1. CaGa2GeN4 [Pmn21], temperature: 300: ML-r2SCAN+rVV10 lattice contribution to the thermal conductivity at 300 K (directional average, single isotope per element, r2SCAN + BTE) 25.5 W/(m·K)